CsCdP3O9 (space group Pnma), at 300 K by ML-DFT (r2SCAN) → lattice thermal conductivity κL for 100 nm grains 0.70 W/m-K
Ge2TeS (space group Cm), at 300 K by ML-r2SCAN+rVV10 → lattice thermal conductivity κL for 100 nm grains 1.59 W/m-K
CuMn2PbS4 (space group I-42m), at 300 K by ML-DFT (r2SCAN) → lattice thermal conductivity κL for 100 nm grains 0.93 W/m-K
Tm2WO6 (space group P212121), calculated at 300 K by ML-DFT (r2SCAN) → lattice thermal conductivity κL for 100 nm grains 2.48 W/m-K
MgLu2Se2S2 (space group R3m), calculated at 300 K by ML-r2SCAN+rVV10 → lattice thermal conductivity κL for 100 nm grains 4.15 W/m-K
MnPaMoO6 (space group P-31c), calculated at 300 K by ML-r2SCAN+U → lattice thermal conductivity κL for 100 nm grains 2.75 W/m-K
AlInGaAs3 (space group P-4), calculated at 300 K by ML-r2SCAN+rVV10 → lattice thermal conductivity κL for 100 nm grains 7.0 W/m-K
Cu3PdSO7 (space group P-1), calculated at 300 K by ML-r2SCAN+U → lattice thermal conductivity κL for 100 nm grains 1.86 W/m-K
ZnTl2Te4 (space group I-4), calculated at 300 K by ML-r2SCAN+rVV10 → lattice thermal conductivity κL for 100 nm grains 1.01 W/m-K
Cs7RbPu4O12 (space group P21/m), calculated at 300 K by ML-DFT (r2SCAN) → lattice thermal conductivity κL for 100 nm grains 0.87 W/m-K
B2CSeS2N2O2 (space group P-1), at 300 K by ML-DFT (r2SCAN) → lattice thermal conductivity κL for 100 nm grains 3.18 W/m-K
Na4CuAgAs2 (space group P-3c1), calculated at 300 K by ML-r2SCAN+rVV10 → lattice thermal conductivity κL for 100 nm grains 1.29 W/m-K
Al4B3Te4P3Se2O9 (space group Pmmn), calculated at 300 K by ML-r2SCAN+rVV10 → lattice thermal conductivity κL for 100 nm grains 4.19 W/m-K
AlSbO4 (space group P2/c), calculated at 300 K by ML-DFT (r2SCAN) → lattice thermal conductivity κL for 100 nm grains 12.0 W/m-K
CaTiS3 (space group Pnma), calculated at 300 K by ML-DFT (r2SCAN) → lattice thermal conductivity κL for 100 nm grains 1.72 W/m-K
Ac3SnGe2O9F3 (space group Cc), at 300 K by ML-DFT (r2SCAN) → lattice thermal conductivity κL for 100 nm grains 1.29 W/m-K
Na2FeScO4 (space group P-3m1), calculated at 300 K by ML-r2SCAN+U → lattice thermal conductivity κL for 100 nm grains 7.5 W/m-K
ScGaSeO6 (space group P312), at 300 K by ML-DFT (r2SCAN) → lattice thermal conductivity κL for 100 nm grains 7.9 W/m-K
GePbSe4 (space group I-4), calculated at 300 K by ML-r2SCAN+rVV10 → lattice thermal conductivity κL for 100 nm grains 0.72 W/m-K
Ag8Al7O12(AsO4) (space group P1), at 300 K by ML-DFT (r2SCAN) → lattice thermal conductivity κL for 100 nm grains 1.29 W/m-K
BeP2 (space group Pna21), calculated at 300 K by ML-r2SCAN+rVV10 → lattice thermal conductivity κL for 100 nm grains 20.4 W/m-K
Ge6TeSe5 (space group P212121), calculated at 300 K by ML-r2SCAN+rVV10 → lattice thermal conductivity κL for 100 nm grains 1.24 W/m-K
Sc3Zn6Bi2N3O9 (space group C2/m), at 300 K by ML-DFT (r2SCAN) → lattice thermal conductivity κL for 100 nm grains 3.53 W/m-K
ScMnF4 (space group C2/c), calculated at 300 K by ML-r2SCAN+U → lattice thermal conductivity κL for 100 nm grains 2.80 W/m-K